## VCoRh$_{2}$ (space group P4/mmm)
ML-DFT-r2SCAN results
degree of spin polarisation at the Fermi energy: -65 %

## Bi$_{4}$O$_{4}$S$_{3}$ (space group Amm2)
ML-DFT-r2SCAN results
average volume per atom: 18.7 Å3/atom